| Compound | Theory | Remark | Valence band offset (first layer relative to the second layer) [eV] |
|---|---|---|---|
| MgSe0.0625Te0.9375/Hg0.625Zn0.375Te on InAs(001) | ML-HSE06 + SOC | this method failed a lab check | -1.04 |
| In0.4375Al0.5Ga0.0625As/Al0.5625Ga0.4375As on GaSb(001) | ML-HSE06 + SOC | this method failed a lab check | -0.13 |
| Si0.09375Ge0.90625/Si0.125Ge0.875 on In0.375Al0.625P(001) | ML-HSE06 + SOC | this method failed a lab check | 0.02 |
| In0.8125Ga0.1875As0.0625P0.9375/GaSb on In0.4375Al0.5625As0.5P0.5(001) | ML-HSE06 + SOC | this method failed a lab check | -1.35 |